BaSi/a-SiO₂ stack
functional: ML-r²SCAN
remark: a learned potential made the glass; this method failed a lab check
Φm,eff: 2.8 eV

Sn₃GeO₅ (space group P2₁, No. 4), F interstitial defect (Fᵢ)
functional: an ML model of the study of a defect (r²SCAN, against HSE06's band edges)
remark: further charges may be stable
formation energy of the defect with the Fermi level at mid-gap, under growth conditions that favour it: 0.6 eV

SnS (space group Cmc2₁, No. 36)
functional: ML-r²SCAN and r²SCAN+rVV10
static relative permittivity: 29

Ni₃₆Au₃₆Zn₂₄P₄ glass
functional: ML-r²SCAN
remark: a learned potential made the glass; the modulus is about 15% above a fully relaxed glass's
Young's modulus E: 78 GPa